Within ML-r2SCAN+rVV10 with HSE06 band edges, Al on Sn's site in BaZnSnS4 (space group Fdd2) (remark: further charges may be stable) is found to have a transition level above valence band (0/-1) of 0.9 eV.